Surrogate-model predictions

{"compound": "Pmmn Cu3Sn(100) on P42/mnm TaO2(110)", "method": "ML-predicted r²SCAN+rVV10", "interfacial work of separation [J/m²]": 1.1}